Estimated by a model fitted to DFT

{"formula": "4H-carborundum", "sg": "P6_3mc, No. 186", "case": "pair made of La at the Si position and a C-site vacancy (La_Si–V_C)", "xc": "surrogate DFT-HSE06", "Eb for Fermi energy at the conduction band edge (positive = bound) [eV]": 2.96}
{"formula": "baddeleyite-type hafnium(IV) oxide", "case": "pair made of Sn at the Hf position and an interstitial Be atom (Sn_Hf–Be_i)", "xc": "ML-estimated DFT-HSE06", "Eb for (Sn_Hf-Be_i)[-2] from Sn_Hf[-2] + Be_i[0] (positive = bound) [eV]": 0.55}
{"formula": "wurtzite ZnO", "sg": "P63mc", "case": "Se on O's site next to interstitial Zn", "xc": "ML-estimated DFT-HSE06", "Eb for neutral pair from neutral constituents (positive = bound) [eV]": 0.29}
{"formula": "c-diindium trioxide", "case": "pair made of La at the In position and an O interstitial (La_In–O_i)", "xc": "surrogate DFT-HSE06", "Eb for Fermi energy at the conduction band edge (positive = bound) [eV]": 0.63}
{"formula": "elemental silicon-I", "case": "pair made of a Mg substitutional and a Zn substitutional (Mg_Si–Zn_Si)", "xc": "ML-DFT-HSE06", "Eb for (Mg_Si-Zn_Si)[-1] from Mg_Si[0] + Zn_Si[-1] (positive = bound) [eV]": 1.78}
{"formula": "m-zirconium(IV) oxide", "case": "pair made of C at the O position and Mo at the Zr position (C_O–Mo_Zr)", "xc": "surrogate DFT-HSE06", "Eb for Fermi energy at the conduction band edge (positive = bound) [eV]": -0.15}
{"formula": "sphalerite zinc monoselenide", "case": "pair made of Ag at the Zn position and C at the Se position (Ag_Zn–C_Se)", "xc": "ML-DFT-HSE06", "Eb for Fermi energy at mid-gap (positive = bound) [eV]": -0.23}
{"formula": "2H-tungsten(IV) selenide", "sg": "P6_3/mmc, No. 194", "case": "pair made of La at the W position and Nb at the W position (La_W–Nb_W)", "xc": "estimated DFT-HSE06", "Eb for (La_W-Nb_W)[+1] from La_W[+1] + Nb_W[-1] + h⁺ (positive = bound) [eV]": 0.72}
{"formula": "beta-trisilicon tetranitride", "sg": "P6_3/m, No. 176", "case": "pair made of Fe at the Si position and an interstitial Li atom (Fe_Si–Li_i)", "xc": "surrogate DFT-HSE06", "Eb for (Fe_Si-Li_i)[-1] from Fe_Si[-2] + Li_i[+1] (positive = bound) [eV]": 2.04}
{"formula": "wurtzite GaN", "sg": "P63mc", "case": "P on Ga's site next to P on N's site", "xc": "ML-predicted DFT-HSE06", "Eb for Fermi energy at mid-gap (positive = bound) [eV]": 0.46}
{"formula": "zinc-blende GaAs", "sg": "F-43m", "case": "Cu on Ga's site next to F on As's site", "xc": "ML-DFT-HSE06", "Eb for Fermi energy at the conduction band edge (positive = bound) [eV]": 0.71}
{"formula": "zinc-blende cadmium(II) telluride", "sg": "F-43m, No. 216", "case": "pair made of Sn at the Cd position and an interstitial Fe atom (Sn_Cd–Fe_i)", "xc": "estimated DFT-HSE06", "Eb for neutral pair from neutral constituents (positive = bound) [eV]": 0.34}
{"formula": "2H-MoS2", "sg": "P63/mmc", "case": "I on S's site next to Se on S's site", "xc": "estimated DFT-HSE06", "Eb for neutral pair from neutral constituents (positive = bound) [eV]": -0.08}
{"formula": "ordered Hf0.5Zr0.5O2", "sg": "Pc, No. 7", "case": "pair made of Ta at the Hf position and Ti at the Zr position (Ta_Hf–Ti_Zr), ordered alloy", "xc": "ML-estimated DFT-HSE06", "Eb for (Ta_Hf-Ti_Zr)[-1] from Ta_Hf[0] + Ti_Zr[-1] (positive = bound) [eV]": 0.17}
{"formula": "calcium difluoride", "sg": "Fm-3m, No. 225", "case": "pair made of a Ca-site vacancy and an interstitial Mn atom (V_Ca–Mn_i)", "xc": "surrogate DFT-HSE06", "Eb for (V_Ca-Mn_i)[-1] from V_Ca[-2] + Mn_i[+1] (positive = bound) [eV]": 2.02}
{"formula": "α-quartz silicon(IV) oxide", "case": "pair made of Ca at the Si position and an interstitial H atom (Ca_Si–H_i)", "xc": "surrogate DFT-HSE06", "Eb for (Ca_Si-H_i)[+1] from Ca_Si[0] + H_i[+1] (positive = bound) [eV]": 2.03}